ML estimates for possibly hypothetical materials (not calculations):

orthorhombic Ba3P4(010) on a cubic InP(111)A substrate, coincidence cell 3 by ML-r²SCAN+rVV10 with HSE06 band edges → valence band step from InP to Ba3P4 0.4 eV